Source of all values: a machine-learned model estimating the named method's output, not calculations or measurements. Some random noise has been added.

With the ML-DFT-HSE06 functional, the binding energy for neutral pair from neutral constituents (positive if bound) for a manganese–iron defect pair (Mn_Si–Fe_Si) in zinc-blende SiGe (an ordered alloy) works out to about 0.5 eV.
Estimated interfacial work of separation for the Cu(111)/Ta-terminated TaN(0001) (tungsten carbide structure) junction incorporating H at 0.44 monolayer coverage (remark: this method has passed no lab check, and failed one on pairs that react) (ML-r2SCAN+rVV10): 2.9 J/m2.
The ML-r2SCAN+rVV10 prediction for the relaxed separation energy per unit area of Pd(001) deposited over N impurities at 1.1e15 cm⁻² on Sr-terminated SrSnO$_3$(010) (orthorhombic perovskite structure) (remark: this method failed a lab check: a work of adhesion's change between two substrates) is about 0.3 J/m2.
Based on ML-DFT-r2SCAN, the relaxed work of separation (cost per unit area of detaching the film, with the impurity on the more favourable face) for the interface between Pt(001) and LiCl(001) (rock salt structure) containing 2.9 atoms/nm² of O (remark: not checked against measurements) is estimated at 0.4 J/m2.
ML-DFT-r2SCAN puts the best-site segregation energy (interface minus semiconductor interior) for C at an interstitial site at the interface that Si(001) forms with Pb (remark: an idealized interface) at -1.4 eV.
Applied to an interface between TaGe$_2$ and Si(001) containing interstitial N (remark: an idealized interface), ML-DFT-r2SCAN gives the segregation energy as -1.86 eV.
Turning to Au replacing La paired with a S interstitial defect in hexagonal La2O3 (P-3m1), the ML-DFT-HSE06 binding energy (positive if they attract) (between neutral defects) amounts to 1.8 eV.
Evaluating the Eb (energy released on pairing) for neutral pair from neutral constituents for Pd in an interstitial position next to a substitutional W impurity at the Hf site (Pd_i–W_Hf) in ordered Hf0.5Zr0.5O2 (Pc, ordered alloy structure) with ML-DFT-HSE06 gives about 4.3 eV.
Applied to Sb on As's site next to interstitial S in zinc-blende AlAs (F-43m), ML-DFT-HSE06 gives the binding energy (positive if they attract) (between neutral defects) as about 0.17 eV.
The value we adopt for the ML-DFT-HSE06 binding energy E_b for neutral pair from neutral constituents (energy cost of separating the pair) of a vacancy of Ge next to interstitial F in zinc-blende SiGe (F-43m, an ordered alloy) is 2.5 eV.
With the ML-DFT-HSE06 functional, the pair binding energy for neutral pair from neutral constituents (positive = bound) for a vacancy of P next to Y on In's site in zinc-blende InP (F-43m) works out to 1.0 eV.
Within ML-DFT-r2SCAN, the interfacial segregation energy (energy at the preferred interface site, taking the semiconductor interior as zero) for an interface between Fe$_3$Si and Si(111) containing Ga on the Si sublattice (remark: an idealized interface) comes to about -0.7 eV.
For the As_Te substitutional defect and a single Ta adatom side by side in 1L-MoTe$_2$ (remark: all defects neutral), the pair binding energy at the ML-DFT-HSE06 level of theory is 0.4 eV.
With the ML-DFT-r2SCAN functional, the solute segregation energy (energy with the dopant at its preferred interface site less that with it in the semiconductor) for substitutional Sn on the Ge site at the interface of Ge(110) with an overlayer of Mo$_3$Si (A15) (remark: an idealized interface) works out to about 0.0 eV.
For Sb on Si's site next to interstitial C in α-quartz SiO2 (P3221), the ML-DFT-HSE06 binding energy of the complex for neutral pair from neutral constituents (positive if bound) is 4.49 eV.
Checked the ML-DFT-r2SCAN segregation energy (negative when the best interface site is more stable than a site inside the semiconductor) for a single N atom replacing Ge at the interface that Ge(001) forms with La$_{0.6}$Al$_{0.4}$O$_{1.5}$ (remark: an idealized interface; a learned potential made the glass) and got -0.8 eV.
The entry for TiN(001)/TaSi$_2$(10-11) (C40 structure) with 1/3 ML of B between film and substrate (remark: this method has passed no lab check, and failed one on pairs that react) records the ML-r2SCAN+rVV10 interfacial work of separation as 1.9 J/m2.
